Estimates, from a fitted model

# ML-estimated thermal conductivity [W/(cm K)]; ML-estimated modulus of rigidity [GPa]
BiMg (P6_3mc) is 0.10, 14.2
Ga2BaSiSe6 is 0.0065, 20.0
Pd3Cs2Se2 is 0.022, 10.1
Ca6Mo2Cl6O9 is 0.019, 21.5
SrFBaLaO3 is 0.014, 39.2
CeC is 0.11, 40.4
Eu5Al2Sb6 is 0.012, 24.0
FeZrAs is 0.059, 81